Formula; Space group; System; Theory; Result
Ba2PdZn6; #164; -; ML-DFT-r2SCAN; spectral reflectance R(λ) at 650 nm 64.8 %
AgBO2 (silver metaborate); #9; point defect Ni_B; ML-r2SCAN, against HSE06's band edges; depth ΔE of the deepest defect level from the closer of E_c and E_v 0.78 eV
Ag2BeGeTe4; #82; -; ML-r2SCAN and r2SCAN+rVV10; reflectance R (hν < E_g) 0.288
SrSnSb2; #140; -; ML-r2SCAN+rVV10; spectral reflectance R(λ) at 633 nm 48.0 %